Surrogate-model predictions

* monoclinic HfO2 (P21/c), Na interstitial next to the Al_Hf substitutional defect: ML-HSE06 (remark: shallow levels aren't counted) (+1/0) level measured from the valence band maximum 0.62 eV